According to ML-r²SCAN+rVV10 with HSE06 band edges, the interface between Ag (111) and calcite-type CaCO3 (10−14) has an electron barrier of 3.71 eV. At the ML-r²SCAN+rVV10 level, tetragonal lead titanium oxide (Pb3TiO5) (P4/nmm) shows an electron effective mass of 0.58 m_e. According to ML-r²SCAN+rVV10, tetragonal tantalum hafnium nitride (Ta5HfN4) (I4/m) has a bulk modulus of 311 GPa. According to ML-r²SCAN+rVV10 with HSE06 band edges, the Sn (101)/monolayer ZrSe3 contact (remark: this method failed a lab check) has an electron barrier of 0.37 eV. According to ML-r2SCAN meta-GGA, a (110)-oriented surface of tetragonal hafnium aluminum oxide (Hf3Al2O) (P4/mbm) has a work function of 3.71 eV. According to ML-r²SCAN+rVV10, the W (111)/monolayer TiS3 contact has a unrelaxed work of separation of 5.54 J/m². According to ML-r2SCAN meta-GGA, a (001)-oriented surface of tetragonal lanthanum calcium silicide (LaCa2Si2) (I4/mmm) has a work function of 2.59 eV. According to ML-r²SCAN+rVV10 on a learned potential's paths, interstitial selenium diffusion in cubic magnesium selenide (MgSe) (Fm-3m) (path: the easiest) has a migration barrier of 0.17 eV. At the ML-r²SCAN and r²SCAN+rVV10 level, Al6In2Si3GeTe22 (Cmc21) shows an electronic permittivity of 9.4. At the ML-r2SCAN meta-GGA level, Zn in dilute solid solution in face-centered cubic Al shows a heat of solution from its element of 0.18 eV. According to ML-r2SCAN meta-GGA, a (11-20)-oriented surface of trigonal Cu-Ru-Zn compound Cu5RuZn4 (P3m1) has a surface energy of 1.44 J/m2. At the ML-r2SCAN meta-GGA level, rhombohedral C3 Hf4 Si2 (R-3m) shows a bulk modulus of 189 GPa. According to ML-r2SCAN meta-GGA, orthorhombic Ge2 Rh15 Si2 (Imm2) has a resistivity at 300 K of 57 μΩ cm. At the ML-r2SCAN meta-GGA level, triclinic Hf1 N2 Nb2 O6 Ti1 (P-1) shows an electron effective mass of 2.51 m_e. At the ML-r2SCAN meta-GGA level, tetragonal calcium magnesium oxide (Ca3MgO4) (P4/mmm) shows a shear modulus of 86 GPa. According to ML-r2SCAN meta-GGA, a neutral P vacancy in TbNi4P2 (P42/mnm) (P-rich) has a formation energy of 3.51 eV.